Estimates, from a fitted model

Columns: ML-estimated band gap E_g [eV]; ML-estimated thermal conductivity κ [W m⁻¹ K⁻¹]; ML-estimated formation enthalpy [eV/atom]; ML-estimated bulk modulus B [GPa]
Te0.45PbSe0.315S0.2O0.035 0.38 0.9 -0.44 44.9
PSeBr 2.37 2.0 -0.28 14.5
Cs2SrGe2H8O10 5.18 0.9 -1.65 30.0
TmWO4Cl 3.86 2.9 -2.76 71
NaBiS0.5Se1.5 0.71 0.64 -0.73 39.0
CuAs3Gd2Te2 0.60 2.2 -0.99 66
InSb0.06As0.94 0.35 11 -0.28 58
Be2OsWO7 1.50 6.8 -2.12 202
MgCu2SiS2Te2 2.34 1.6 -0.59 66
BiFe2O6Sm (Pnma) 1.83 2.7 -2.15 153
BaCo0.95Zn0.05SO 1.33 1.8 -1.85 66
Ga0.05Al0.95S (R3m) 2.76 6.1 -1.15 38.6
Ba4HoGe3SbSe13 1.73 0.48 -1.31 34.4
BaCs4Pd3Se9 1.18 0.68 -0.96 19.8
GdScSe3 1.24 1.2 -2.00 69
K3Na4CeTe3S2 2.09 1.0 -1.40 23.4